# Output of a DFT surrogate (not calculations)

Task: estimate the ML-DFT-r2SCAN result for Sr3Ca2Gd2SiPt3 [Cmmm].
Answer: resistivity times mean free path 45.3 ×10⁻¹⁶ Ω m²

Task: estimate the ML-r²SCAN+rVV10 shifted to the HSE06 gap result for C6H9IN2S6P2 [P-1].
Answer: birefringence at 589 nm 0.31

Task: estimate the ML-r²SCAN+U result for the (010) surface of MgMoO4 [Cmcm].
Answer: estimated gap at face 3.81 eV

Task: estimate the ML-vdW-DF-cx result for BaSbSi2Rh [P21/c].
Answer: magnetic moment 0.000 μB/atom

Task: estimate the ML-DFT-r2SCAN result for BeU5O8 [F-43m].
Answer: interband ε2 (1.25 eV) 6.0

Q: What does ML-DFT-r2SCAN give for Mg8Pd2Ga [Cm]?
A: The unscreened plasma energy of free electrons is 5.15 eV.

Q: What does ML-HSE06 + spin-orbit coupling give for a GaSb/In0.0625Al0.9375As0.125Sb0.875 heterostructure grown on InAs(001)?
A: The estimated second layer's gap is 1.46 eV.

Task: estimate the ML-DFT-r2SCAN result for SrCu3O4 [Cmmm] (at a temperature of 300 K).
Answer: isochoric heat capacity 2.60 MJ/(m³ K)